| Formula | Space group | Case | Theory | Remark | Result |
|---|---|---|---|---|---|
| single-layer gallium(II) sulfide/aluminum(100) interface | - | - | ML-r2SCAN+rVV10 with HSE06 band edges | this method failed a lab check | Ec − EF at the interface 0.8 eV |
| PbY gate on amorphous zirconia | - | - | ML-r2SCAN meta-GGA | a learned potential made the glass; this method failed a lab check | Φm,eff 3.6 eV |
| non-crystalline Co0.45Hf0.12Si0.43 | - | - | ML-r2SCAN meta-GGA | a learned potential made the glass | formation energy per atom (E_form) -0.4 eV atom⁻¹ |
| orthorhombic Ba2SnO3 | Pnma | O diffusing interstitially, ion charge: -2, path: the easiest | ML-HSE06 on a learned potential's paths | - | migration energy 0.7 eV |
| junction between Al0.5625Ga0.4375As0.6875P0.3125 and In0.4375Ga0.5625P on a (001) GaAs substrate | - | - | ML-HSE06 + SOC | this method failed a lab check | CBO (In0.4375Ga0.5625P relative to Al0.5625Ga0.4375As0.6875P0.3125) 0.0 eV |
| crystalline Pd3Co on amorphous ZrO2 | - | - | ML-r2SCAN meta-GGA | a learned potential made the glass; this method failed a lab check | Φm,eff 4.9 eV |
| monoclinic Y3I2Mn4 | C2/m | - | ML-r2SCAN meta-GGA | - | ħω_p 1.5 eV |
| Ag2SiUO6 | P-31c | (11-22) surface | an ML model of the study of adsorption in HSE06+D4 (starting from r2SCAN's structures) | - | HSE06-D4 Ead of Cl 0.1 eV |